Formula; Symmetry; System; Functional; Remark; Result
Pt2Fe; No. 12; -; ML-r²SCAN, quasi-harmonic to first order; -; mean linear thermal expansion at 300 K by r2SCAN 10 10⁻⁶/K
SnHfCuO5; No. 14; -; ML-r²SCAN+rVV10; -; estimated band gap 1.3 eV
ZnSr2O2Cl2; No. 12; -; ML-HSEsol; -; static dielectric constant 10
Ama2 Sr2GeSe4(100)/I-42d CuGaS2(110) stack, coincidence cell 2; -; -; ML-r²SCAN+rVV10 with HSE06 band edges; -; valence offset (film less substrate) -0.8 eV
Bi2SeS2 bilayer; -; -; ML-r²SCAN+rVV10; this method failed a lab check; work of separation 0.27 J/m²
CaGe2P2; No. 105; at 300 K; ML-r²SCAN+rVV10; -; isotopically pure lattice thermal conductivity 2.4 W/(m K)
Ti2VFe5Co10; Cmmm; neutral Fe vacancy, Fe-rich; ML-r²SCAN; -; formation energy 2.0 eV
ZnCu2SiOSe3; No. 8; Vac_O, in the growth that favours it most; ML-r²SCAN with HSE06 band edges; further charges may be stable; formation energy with Fermi level in mid gap 1.5 eV
Li2FeCr(PO4)2; P21/m; -; ML-r²SCAN+U; without LO-TO splitting; highest zone-center phonon 1155 cm-1
N-Ta-C-H glass (37 at.% Ta, 10 at.% C and 8 at.% H, balance N, mass density 2.765 g cm⁻³); -; -; ML-r²SCAN+rVV10; a learned potential made the glass; formation energy -0.7 eV/atom
interface of NaTaxSb1−xO3 (x = 0.5) with PbTixGe1−xO3 (x = 0.75), pseudomorphic on BaTiO3(001); -; -; an ML model of a dielectric-dependent hybrid + SOC; this method failed a lab check; electron barrier from the first layer into the second -0.8 eV
TiOCoSi; No. 216; Vac_Co[0], Co-rich; ML-r²SCAN; -; formation energy 0.0 eV
As-Ge-Se-S glass (30 at.% Ge, 23 at.% Se and 15 at.% S, balance As); -; -; an ML model of a learned potential; -; density 4.2 g/cm³
P42/mnm MoO2(100)/I4/mmm Bi2O2Te(112); -; -; ML-r²SCAN+rVV10 with HSE06 band edges; this method failed a lab check; electron barrier 0.1 eV
MoB/Si(100) metal-semiconductor junction; -; -; ML-r²SCAN with HSE06 band edges; this method failed a lab check; electron barrier 0.6 eV
MnTc2O8; No. 147; -; ML-r²SCAN+U+rVV10; -; bulk modulus 24 GPa